Surrogate-model predictions

compound  symmetry  system  method  remark  result
cuprite cuprous oxide  Pn3̄m  Alᵢ migration, 1+ charge state  ML-predicted DFT-r2SCAN  -  migration barrier 0.82 eV
zircon-type ZrSiO₄  -  P–Cu complex (P_O–Cuᵢ)  estimated DFT-HSE06  -  binding energy (positive if they attract) (P_O(+4) + Cu_i(+2) → P_O–Cu_i(+6)) -1.24 eV
low quartz (silica)  -  Sn–Te complex (Sn_Si–Te_O)  surrogate DFT-HSE06  -  binding energy (positive if they attract) (Sn_Si(0) + Te_O(+1) → Sn_Si–Te_O(+1)) 0.98 eV
ZnS  F-43m  Br migration by the interstitial mechanism, zinc-blende, charge -1  ML-predicted DFT-HSE06  -  migration barrier 0.62 eV
θ-alumina  C2/m  Iᵢ migration, 3+ charge state  surrogate DFT-r2SCAN  -  migration barrier 1.28 eV
rhombohedral perovskite lanthanum aluminate  -  Sc–Sn complex (Sc_Al–Sn_La)  estimated DFT-HSE06  shallow levels aren't counted  transition level above valence band (+2/+1) 0.19 eV
3C-silicon carbide  F4̄3m  Ag–Cl complex (Ag_C–Cl_C)  estimated DFT-HSE06  -  binding energy (positive if they attract) (Ag_C(-2) + Cl_C(+1) → Ag_C–Cl_C(-1)) 2.49 eV
α-quartz germanium dioxide  P3₁21  Fe–P complex (Fe_Ge–P_Ge)  ML-predicted DFT-HSE06  shallow levels aren't counted  transition level above valence band (+1/0) 2.29 eV
m-hafnium oxide  -  N–Na complex (N_O–Na_Hf)  ML-estimated DFT-HSE06  shallow levels aren't counted  transition level above valence band (+4/+3) 0.9 eV
cubic scandium oxide  Ia3̄  Al–C complex (Al_Sc–C_O)  ML-predicted DFT-HSE06  shallow levels aren't counted  transition level above valence band (+4/+2) 2.83 eV
m-zirconia  -  La–S complex (La_Zr–S_O)  surrogate DFT-HSE06  -  binding energy (positive if they attract) (between neutral defects) 1.4 eV
hexagonal La2O3  P-3m1  Y on La's site next to interstitial Cr  ML-estimated DFT-HSE06  shallow levels aren't counted  transition level above valence band (+4/+3) 1.42 eV
beta-silicon nitride  -  Al–Ca complex (Al_Si–Ca_Si)  ML-DFT-HSE06  -  binding energy (positive if they attract) (Al_Si(-1) + Ca_Si(0) → Al_Si–Ca_Si(-1)) 0.37 eV
zinc-blende gallium antimonide  F4̄3m  S–Te complex (S_Sb–Te_Sb)  estimated DFT-HSE06  shallow levels aren't counted  transition level above valence band (+2/0) 0.49 eV
rutile SnO2  P42/mnm  C on O's site next to a vacancy of Sn  ML-predicted DFT-HSE06  -  binding energy (positive if they attract) (C_O(+2) + v_Sn(0) → C_O–v_Sn(+2)) 7.18 eV
InGaZnO₄ (IGZO)  P2/m  Be–F complex (Be_In–Fᵢ), an ordered alloy  surrogate DFT-HSE06  -  binding energy (positive if they attract) (Be_In(0) + F_i(0) → Be_In–F_i(0)) 1.28 eV